{"formula": "LiAgSn2F10·2H2O", "sg": "P1", "xc": "ML-HSE06", "ε∞": 2.13}